Estimated by a model fitted to DFT

With surrogate hybrid DFT (HSE06), we obtain for migration of the cobalt interstitial in 4H-SiC (q=+2) a migration barrier of 2.43 eV. With estimated DFT (r2SCAN), we obtain for migration of the carbon interstitial in zinc-blende BAs (q=+2) a migration barrier of 1.14 eV. Calculations on As migration by the interstitial mechanism in Y3Al5O12 (Ia-3d) (garnet, charge +3) with ML-DFT (r2SCAN) yield a migration barrier of 1.25 eV. With estimated DFT (r2SCAN), we obtain for migration of the silicon interstitial in zinc-blende AlAs (q=0) a migration barrier of 0.89 eV. Calculations on migration of the nickel interstitial in ordered zinc-blende InGaAs$_{2}$ (q=+2) with estimated DFT (r2SCAN) yield a migration barrier of 0.42 eV. Calculations on migration of the silicon interstitial in tetragonal ZrO$_{2}$ (q=0) with surrogate DFT (r2SCAN) yield a migration barrier of 1.33 eV. With ML-estimated DFT (r2SCAN), we obtain for S migration by the vacancy mechanism in ZnSe (F-43m) (zinc-blende, on Se's site, paired with a vacancy of Se, charge +1) a migration barrier of 1.9 eV. With ML-predicted DFT (r2SCAN), we obtain for gallium-vacancy-assisted migration of gallium-site rhenium in zinc-blende GaSb (q=0) a migration barrier of 1.69 eV.